Surrogate-model predictions

With estimated r2SCAN+rVV10, we obtain for cubic Rb2S(111) on top of hexagonal LaBr3(11-20) an interfacial work of separation of 0.25 J m-2. With estimated r2SCAN+rVV10, we obtain for Fm-3m Ir(100) on P42/mnm ZnF2(101) (remark: this method failed a lab check: work of separation) an interfacial work of separation of 1.07 J m-2. With estimated r2SCAN+rVV10, we obtain for cubic HoTl(111) on top of orthorhombic MgB4(001) (remark: this method failed a lab check: work of separation) an interfacial work of separation of 2.47 J m-2. With estimated r2SCAN+rVV10, we obtain for Ir(001) on Mo2N(001) (anti-anatase structure) (remark: this method has passed no lab check, and failed one on pairs that react) an interfacial work of separation of 4.57 J m-2.